Rough figures, taken from calculations and perturbed at random

{"formula": "ZnO", "case": "Va_O-mediated S_O diffusion, q=+2", "xc": "approximate HSE", "migration energy for two-dimensional diffusion in the (0 0 1) plane [eV]": 1.56}
{"formula": "GaAs", "case": "interstitial N diffusion, q=-1", "xc": "approximate HSE", "3D migration energy barrier Em [eV]": 1.3}